C16H12O2Se2 (P42/m) | ML-r²SCAN+rVV10 shifted to the HSE06 gap | long-wavelength refractive-index anisotropy: 0.200